crystal  symmetry  system  functional  result
FOW  R-3m  temperature: 300  ML-r2SCAN+rVV10  mean lattice thermal conductivity with one isotope of each element at 300 K by the Boltzmann equation in r2SCAN 21.3 W/(m K)
InIrMgTi  F-43m  -  ML-r2SCAN+rVV10  mean lattice thermal conductivity with one isotope of each element at 300 K by the Boltzmann equation in r2SCAN 6.0 W/(m K)
CrCuFe2O6  P1  at 300 K  ML-r2SCAN+U  isotopically pure lattice thermal conductivity 8.3 W/(m K)
ordered Sr0.5Ca0.5AsPO6  P-31m  at 300 K  ML-DFT-r2SCAN  isotopically pure lattice thermal conductivity 10.3 W/(m K)
CaN2Sr2  P-3m1  at 300 K  ML-r2SCAN+rVV10  isotopically pure lattice thermal conductivity 2.77 W/(m K)
SiGeTe  C2  at 300 K  ML-DFT-r2SCAN  isotopically pure lattice thermal conductivity 8.3 W/(m K)
Be4Te5Zn  I-4  temperature: 300  ML-DFT-r2SCAN  mean lattice thermal conductivity with one isotope of each element at 300 K by the Boltzmann equation in r2SCAN 30.0 W/(m K)
Li8Sb2Te  Immm  at 300 K  ML-DFT-r2SCAN  isotopically pure lattice thermal conductivity 1.88 W/(m K)
Bi2CsNaPbSn  Cc  temperature: 300  ML-DFT-r2SCAN  mean lattice thermal conductivity with one isotope of each element at 300 K by the Boltzmann equation in r2SCAN 0.288 W/(m K)
Fr6Sb3Sc  P21/m  -  ML-r2SCAN+rVV10  mean lattice thermal conductivity with one isotope of each element at 300 K by the Boltzmann equation in r2SCAN 0.33 W/(m K)
ordered Mg2PdSe2.5S0.5  P-4m2  temperature: 300  ML-DFT-r2SCAN  mean lattice thermal conductivity with one isotope of each element at 300 K by the Boltzmann equation in r2SCAN 7.4 W/(m K)
AgO5SmU  Pbca  at 300 K  ML-DFT-r2SCAN  isotopically pure lattice thermal conductivity 1.75 W/(m K)
Ga2Mg2O2Se3  P-3m1  at 300 K  ML-r2SCAN+rVV10  isotopically pure lattice thermal conductivity 8.6 W/(m K)
AsCuO5Zn  Pnnm  -  ML-DFT-r2SCAN  mean lattice thermal conductivity with one isotope of each element at 300 K by the Boltzmann equation in r2SCAN 3.4 W/(m K)
As2Cs2Si  Ibam  -  ML-DFT-r2SCAN  mean lattice thermal conductivity with one isotope of each element at 300 K by the Boltzmann equation in r2SCAN 1.13 W/(m K)
SbScTe3  R3m  at 300 K  ML-r2SCAN+rVV10  isotopically pure lattice thermal conductivity 2.58 W/(m K)
AlCaGaSe4  Ama2  -  ML-r2SCAN+rVV10  mean lattice thermal conductivity with one isotope of each element at 300 K by the Boltzmann equation in r2SCAN 1.70 W/(m K)
Na2O2 (disodium peroxide)  P63/mmc  at 300 K  ML-DFT-r2SCAN  isotopically pure lattice thermal conductivity 4.9 W/(m K)
BaGa4Li4S5Se6  P-1  -  ML-r2SCAN+rVV10  mean lattice thermal conductivity with one isotope of each element at 300 K by the Boltzmann equation in r2SCAN 1.29 W/(m K)
α-anhydrous magnesium sulfate  -  at 300 K  ML-DFT-r2SCAN  isotopically pure lattice thermal conductivity 9.4 W/(m K)
BaBi2O10V2Zn  Aea2  at 300 K  ML-DFT-r2SCAN  isotopically pure lattice thermal conductivity 1.09 W/(m K)
Ag2MgSSe2SnTe  C2/c  at 300 K  ML-DFT-r2SCAN  isotopically pure lattice thermal conductivity 0.60 W/(m K)
ErO7P2Rb  P21/c  at 300 K  ML-DFT-r2SCAN  isotopically pure lattice thermal conductivity 0.80 W/(m K)
BaInTe4Y  P4/nbm  at 300 K  ML-r2SCAN+rVV10  isotopically pure lattice thermal conductivity 1.32 W/(m K)
Al3BiN4  P63mc  -  ML-DFT-r2SCAN  mean lattice thermal conductivity with one isotope of each element at 300 K by the Boltzmann equation in r2SCAN 29.5 W/(m K)
Co2HfO4  P4122  at 300 K  ML-DFT-r2SCAN  isotopically pure lattice thermal conductivity 7.3 W/(m K)
RbDyBeSe3  Cmcm  -  ML-DFT-r2SCAN  mean lattice thermal conductivity with one isotope of each element at 300 K by the Boltzmann equation in r2SCAN 1.48 W/(m K)
Ag3GeLa3Sn2Te9  P21/m  -  ML-r2SCAN+rVV10  mean lattice thermal conductivity with one isotope of each element at 300 K by the Boltzmann equation in r2SCAN 0.50 W/(m K)
Bi3AgSiTe7  P63  at 300 K  ML-DFT-r2SCAN  isotopically pure lattice thermal conductivity 0.50 W/(m K)
GeHgTe4Tl2  I-42m  at 300 K  ML-r2SCAN+rVV10  isotopically pure lattice thermal conductivity 0.34 W/(m K)
Cu2MgO4  I41/a  at 300 K  ML-DFT-r2SCAN  isotopically pure lattice thermal conductivity 5.7 W/(m K)
Cu3O11Ta3Ti  C2/c  at 300 K  ML-r2SCAN+U  isotopically pure lattice thermal conductivity 1.68 W/(m K)